Estimates, from a fitted model

# ML-estimated Debye temperature [K]; ML-estimated enthalpy of formation [eV/atom]; ML-estimated mean atomic volume [Å³ per atom]; ML-estimated room-temperature thermal conductivity [W/(m K)]
Er4TlZn = 198 -0.36 26 5.8
LaPd2Pt2 = 241 -0.72 18.4 30.5
ordered NdSe1.75Te0.25 = 236 -1.8 25 1.77
KIr13 = 360 0.03 15.1 62
Bi2Pd3O2 = 164 -0.68 17.1 13.6
CaZnB3 = 677 -0.34 12.0 32.9
Nb3CsS6 = 232 -1.3 24 1.76
SmNiSi2 = 443 -0.8 16.7 26.3